Values estimated by a neural network for possibly hypothetical materials (not simulated directly).

We ran ML-r²SCAN with HSE06 band edges on a Hf2Pd/BP (001) stack (remark: this method failed a lab check) and found that its φBn is 0.8 eV.

When Cr in Au at 650 K is calculated with ML-r²SCAN, the free energy change per solute atom on segregation from the bulk to grain boundaries is -0.1 eV.

When LaScMg3 (P-1) is calculated with ML-r²SCAN, the E_f is 0.0 eV per atom.

When CaMg2VF8 (#65) is calculated with ML-r²SCAN+U, the estimated energy gap is 2.8 eV.

When a neutral Ca vacancy in CaNiP2O7 (#14) (calcium chemical potential at its upper limit) is calculated with ML-r²SCAN+U, the ΔEf is 11.6 eV.

We ran ML-r²SCAN on C15H13NO2 (#15) and found that its shear modulus of elasticity is 5 GPa.

When Ca2BeMoO4 (I-4) is calculated with ML-r²SCAN, the shear modulus of elasticity is 62 GPa.

We ran ML-HSE on amorphous As45Se55 (remark: a learned potential made the glass) and found that its estimated electronic gap not counting tail states is 2.2 eV.

We ran ML-HSE on Ho2CaTiO6 (P21/c) (remark: 4f levels left out) and found that its estimated energy gap is 5.0 eV.

When a N atom occupying a S lattice site in Zr2TeS6 (#146) (growth conditions giving the lowest defect formation energy) is calculated with ML-r²SCAN+rVV10 with HSE06 band edges (remark: further charges may be stable), the energy of defect formation with the Fermi level at the gap centre is 2.2 eV.

When VIr3 on GaN(10-10) is calculated with ML-r²SCAN, the interfacial energy γ is 2.4 J/m².

When an YNb6Cl18(10-14) slab (#148) (from the bulk band edges) is calculated with ML-HSE, the valence band maximum below the vacuum level is 5.9 eV.

When ordered Ta2.5Nb0.5Mo2 (#123) is calculated with ML-r²SCAN, the Drude plasma energy ħΩ_p is 6.9 eV.

We ran ML-r²SCAN on K7Cd2WAu8S12 (Ibam) and found that its mh is 4 m₀.

We ran ML-r²SCAN+rVV10 with HSE06 band edges on the tetragonal CdZnTe2 (100) [zincblende (110)]/orthorhombic CaB2O4 (001) interface and found that its valence band step from CaB2O4 to CdZnTe2 is 2.7 eV.

We ran ML-r²SCAN with HSE06's shift on glassy Sb0.44Te0.22Se0.34 (remark: a learned potential made the glass; this method failed a lab check) and found that its estimated Tauc-plot optical bandgap is 0.9 eV.